ML-estimated highest phonon frequency [KAgN2] = 1314 cm⁻¹
ML-estimated highest phonon frequency [ErTlF₄] = 445 cm⁻¹
ML-estimated highest phonon frequency [Cu2CoWO6] = 841 cm⁻¹
ML-estimated highest phonon frequency [As₂CdO₄] = 743 cm⁻¹
ML-estimated highest phonon frequency [PrOF] = 463 cm⁻¹